Approximate values from a learned model for real and hypothetical materials

When migration of the Y vacancy in Y₂O₃ (space group Ia3̄, #206) (ion charge: 3, path: the easiest) is calculated with ML-HSE06 on a learned potential's paths, the migration barrier is 2.46 eV.
When Bi migration by the interstitial mechanism in BiSc3O6 (space group Pcca) (charge: 2, path: the easiest) is calculated with ML-HSE06 on a learned potential's paths, the migration barrier is 0.94 eV.
When interstitial S diffusion in Sc₃Sb₂S (space group Immm, #71) (path: the easiest) is calculated with ML-r2SCAN on a learned potential's paths, the migration barrier is 0.86 eV.
When migration of the Ti vacancy in TiIn₉Rh₂ (space group P6/mmm, #191) (path: the easiest) is calculated with ML-r2SCAN on a learned potential's paths, the migration barrier is 2.01 eV.
We ran ML-r2SCAN on a learned potential's paths on migration of the Ge vacancy in TiGe₂ (space group Fddd, #70) (path: the easiest) and found that its migration barrier is 0.21 eV.
We ran ML-r2SCAN on a learned potential's paths on interstitial Li diffusion in LiCl·H₂O (space group Cmcm, #63) (ion charge: 1, path: the easiest) and found that its migration barrier is 0.30 eV.
When migration of the Sb vacancy in ordered Ni₃Sb₀.₅As₀.₅ (space group P321, #150) (path: the easiest) is calculated with ML-r2SCAN+rVV10 on a learned potential's paths, the migration barrier is 1.39 eV.
We ran ML-r2SCAN on a learned potential's paths on migration of the S vacancy in YRh₄S₄ (space group P4₂/nmc, #137) (path: the easiest) and found that its migration barrier is 1.47 eV.
We ran ML-r2SCAN on a learned potential's paths on interstitial Ni diffusion in Ni (path: the easiest) and found that its migration barrier is 0.13 eV.
We ran ML-r2SCAN on a learned potential's paths on migration of the Be vacancy in BeSiHg₂S₅ (space group P2₁/c, #14) (ion charge: 2, path: the easiest) and found that its migration barrier is 1.56 eV.
When migration of the As vacancy in Bi₃AsTe₃ (space group R3m, #160) (ion charge: -3, path: the easiest) is calculated with ML-r2SCAN+rVV10 on a learned potential's paths, the migration barrier is 1.60 eV.
When migration of the O vacancy in Ni₂ScSbO₆ (space group R3, #146) (ion charge: -2, path: the easiest) is calculated with ML-r2SCAN+U on a learned potential's paths, the migration barrier is 1.24 eV.
When migration of the Cd vacancy in CdGa₄As₄S (space group R3m, #160) (ion charge: 2, path: the easiest) is calculated with ML-HSE06 on a learned potential's paths, the migration barrier is 0.93 eV.
When N migration by the vacancy mechanism in Ba6AsN (space group C2/m) (path: the easiest) is calculated with ML-r2SCAN on a learned potential's paths, the migration barrier is 1.43 eV.
We ran ML-r2SCAN on a learned potential's paths on migration of the Mn vacancy in Mn₂N (space group P3̄m1, #164) (path: the easiest) and found that its migration barrier is 1.02 eV.
We ran ML-r2SCAN+rVV10 on a learned potential's paths on migration of the Mg vacancy in Mg₁₆PS₁₅ (space group Fmm2, #42) (ion charge: 2, path: the easiest) and found that its migration barrier is 0.87 eV.
When interstitial Cs diffusion in Cs₂CoSiS₄ (space group I4̄2m, #121) (ion charge: 1, path: the easiest) is calculated with ML-HSE06 on a learned potential's paths, the migration barrier is 0.23 eV.
When migration of the Ca vacancy in Ca₂Ti₂O₇ (space group Imma, #74) (ion charge: 2, path: the easiest) is calculated with ML-HSE06 on a learned potential's paths, the migration barrier is 1.34 eV.
When interstitial Rh diffusion in MnCuRhC₂O₂ (space group Imma, #74) (ion charge: 2, path: the easiest) is calculated with ML-r2SCAN on a learned potential's paths, the migration barrier is 0.76 eV.
We ran ML-r2SCAN on a learned potential's paths on migration of the B vacancy in Nb₂Al₄GaFe₃B₂Pt₆ (space group R3, #146) (path: the easiest) and found that its migration barrier is 2.23 eV.
We ran ML-r2SCAN on a learned potential's paths on migration of the Pt vacancy in GdPtSi (space group I4₁md, #109) (path: the easiest) and found that its migration barrier is 1.90 eV.
When Li migration by the interstitial mechanism in Li2AsNbO6 (space group R3) (charge: 1, path: the easiest) is calculated with ML-HSE06 on a learned potential's paths, the migration barrier is 0.67 eV.
When Bi migration by the vacancy mechanism in Ti2BiAs (space group P63/mmc) (path: the easiest) is calculated with ML-r2SCAN on a learned potential's paths, the migration barrier is 1.49 eV.
We ran ML-HSE06 on a learned potential's paths on migration of the Ca vacancy in CaBi₂O₄ (space group P2₁/m, #11) (ion charge: 2, path: the easiest) and found that its migration barrier is 1.16 eV.
When interstitial Hg diffusion in ordered Hg₀.₁₂₅Cd₀.₈₇₅Se (space group I4̄, #82) (ion charge: 2, path: the easiest) is calculated with ML-r2SCAN+rVV10 on a learned potential's paths, the migration barrier is 0.58 eV.
When interstitial Cu diffusion in wurtzite-stannite Cu₂MgSiSe₄ (ion charge: 1, path: the easiest) is calculated with ML-HSE06 on a learned potential's paths, the migration barrier is 0.21 eV.
We ran ML-r2SCAN on a learned potential's paths on migration of the Y vacancy in Y₃RhPd₂Sn₃ (space group P6̄2m, #189) (path: the easiest) and found that its migration barrier is 2.15 eV.
When Zn migration by the vacancy mechanism in ZnO (space group Fm-3m) (charge: 2, path: the easiest) is calculated with ML-r2SCAN on a learned potential's paths, the migration barrier is 0.87 eV.
When interstitial Y diffusion in Y₂Si₂O₇ (space group P2₁/c, #14) (ion charge: 3, path: the easiest) is calculated with ML-r2SCAN on a learned potential's paths, the migration barrier is 1.60 eV.
We ran ML-HSE06 on a learned potential's paths on O migration by the vacancy mechanism in Ca7SrTi8O24 (space group I4mm) (charge: -2, path: the easiest) and found that its migration barrier is 0.59 eV.
When migration of the Fe vacancy in Fe₅Pt₃C (space group P4/mmm, #123) (path: the easiest) is calculated with ML-r2SCAN on a learned potential's paths, the migration barrier is 1.00 eV.